## Mo(110)/VSi-terminated V3Si(001)
ML-r2SCAN+rVV10 results
remark: this method failed a lab check
effective work of adhesion min(W_sep, 2γ_metal): 4.92 J/m2

## Zn2TeS [I-42d]
ML-r2SCAN+rVV10 results
cohesive energy including spin-orbit coupling: 2.86 eV per atom